Estimated by a model fitted to DFT

Compound	Symmetry	System	Functional	Remark	Result
monoclinic HfO<sub>2</sub>	P2<sub>1</sub>/c, monoclinic	Lu<sub>Hf</sub>–Fe<sub>Hf</sub> pair	estimated HSE06 hybrid DFT	shallow levels aren't counted	(-2/-1) CTL above the VBM 1.44 eV
4H-SiC	-	V<sub>Si</sub>–Na<sub>C</sub> pair	estimated HSE06 hybrid DFT	shallow levels aren't counted	(+2/+3) CTL above the VBM 0.01 eV
monoclinic ZrO2	P21/c	W on Zr's site next to interstitial Fe	ML-estimated HSE06 hybrid DFT	shallow levels aren't counted	(-1/0) CTL above the VBM 4.64 eV
HfZrO<sub>4</sub> (hafnium zirconium oxide)	Pc, monoclinic	Be<sub>i</sub>–Fe<sub>Zr</sub> pair, atomically ordered alloy	ML-HSE06 hybrid DFT	-	binding energy (> 0 is attractive) for Fermi energy at mid-gap 1.13 eV